Estimates, from a fitted model

Each compound, then its ML-estimated average atomic volume [Å³]
H₃C₄IN₂O 13.46
MgH₅Si₃N₅O₃ 10.24
Mn6Na16As7 23.2
CuTl₃F₅ 18.04
Ta₂S₄Br₁₀O 29.5
Mo₂O₅F₂ 13.42
RbYbZnTe₃ 33.7
SrMgSbF 23.8
Ga2Te4Fe 28.7
Te₂AlI 35.7
CuC₅S₂Li₃H₅Br 13.01
CaAl1.8Cr0.2Si6H5O16 12.51
Al₄H₆SO₈ 9.49
BLiFe₁₁I 12.98
SrBi 37.5
Gd₀.₈Y₀.₂AlO₃ 10.54